Surrogate-model predictions for possibly hypothetical materials (not calculations):

ML-r2SCAN meta-GGA run on CaLaBiHfO6 (R3, #146) finished: electron effective mass m* = 1.26 m_0